AlPd4Ir in Cmmm was studied in ML-r²SCAN, where its reflectivity at the dip wavelength equals 60.1 %.